Approximate values from a learned model for possibly hypothetical materials:

* Mg$_8$Sn$_8$Sb$_{15}$V (C2, No. 5): ML-HSEsol predicted band gap 0.65 eV
* Ti3VTe6 (R-3): ML-HSE06 predicted band gap 0.00 eV
* Rb$_2$ZrI$_6$ (Fm$\bar{3}$m, No. 225): ML-HSE06 predicted band gap 2.50 eV
* Ba3SrCa2Bi2O12 (Pc): ML-HSE06 predicted band gap 2.57 eV
* Zn$_5$(TiO$_3$)$_4$(OH)$_2$·4H$_2$O (P2$_1$/c, No. 14): ML-HSE06 predicted band gap 4.76 eV
* ordered VBr$_{2.5}$Cl$_{0.5}$ (P1, No. 1): ML-HSE06 predicted band gap 2.53 eV
* C$_{10}$H$_8$Mg$_2$N$_8$ (P2$_1$/c, No. 14): ML-HSE06 predicted band gap 5.17 eV
* NpCuCl₅ (No. 15): ML-HSE06 predicted band gap 1.86 eV
* TmSc3O6 (R3): ML-HSE06 (remark: 4f levels left out) predicted band gap 6.14 eV
* Sr$_2$RhIr$_3$Ge$_4$ (P$\bar{4}$m2, No. 115): ML-HSE06 predicted band gap 0.00 eV
* Sr3Pt2Sn3 (Cmcm): ML-HSE06 predicted band gap 0.00 eV
* BiAlCrO6 (P42nm): ML-HSE06 predicted band gap 1.92 eV
* C$_{15}$H$_{16}$Te$_2$ (P$\bar{1}$, No. 2): ML-HSE06 predicted band gap 2.58 eV
* Mg19P2N10Po (P63/mmc): ML-HSE06 predicted band gap 1.62 eV
* Ba6Tc2ON6 (R-3): ML-HSE06 predicted band gap 0.28 eV
* Cu5SeS4 (P-1): ML-HSE06 predicted band gap 0.00 eV
* Mg2As (I4/mmm): ML-HSE06 predicted band gap 0.00 eV
* Ba$_3$Mg$_4$Po$_2$GeO$_{13}$ (Cmc2$_1$, No. 36): ML-HSE06 predicted band gap 4.10 eV
* CaIr$_2$Si$_2$ (P4/nmm, No. 129): ML-HSE06 predicted band gap 0.00 eV
* Sc$_{16}$Ge$_7$AlSe$_{32}$ (P$\bar{4}$3m, No. 215): ML-HSEsol predicted band gap 0.00 eV
* Ba$_2$Cu$_2$YF$_{12}$ (P4/mcc, No. 124): ML-HSE06 predicted band gap 0.56 eV
* ordered Ge$_{0.5}$Si$_{0.5}$Se$_2$ (I$\bar{4}$, No. 82): an ML model of an optimally tuned hybrid with spin-orbit coupling predicted band gap 2.90 eV
* ordered Hf$_{1.5}$Zr$_{0.5}$Ni (Fmm2, No. 42): ML-HSE06 predicted band gap 0.00 eV
* RaEr$_{12}$Si$_6$B$_2$S$_9$O$_{25}$ (P2$_1$/m, No. 11): ML-HSE06 (remark: 4f levels left out) predicted band gap 3.82 eV
* MgZn$_2$GeAsN$_5$ (P2$_1$, No. 4): ML-HSE06 predicted band gap 3.27 eV
* tantalum trioxide (P2$_1$/c, No. 14): an ML model of an optimally tuned hybrid with spin-orbit coupling predicted band gap 4.10 eV
* SrMn$_2$Cl$_6$ (P$\bar{3}$1m, No. 162): ML-HSE06 predicted band gap 5.37 eV
* C$_{20}$H$_{16}$N$_4$O$_{16}$Pr$_2$ (P$\bar{1}$, No. 2): ML-PBE0 (remark: 4f levels left out) predicted band gap 5.13 eV
* skutterudite CeOs$_4$Sb$_{12}$: ML-HSE06 predicted band gap 0.24 eV
* Mg$_3$SiPN$_5$ (P1, No. 1): ML-HSE06 predicted band gap 4.93 eV
* Li2SrGeO4 (I-4): ML-HSE06 predicted band gap 5.98 eV
* ordered Cs$_{0.5}$K$_{0.5}$SH (I4/m, No. 87): ML-DD-r2SCANH with spin-orbit coupling predicted band gap 6.17 eV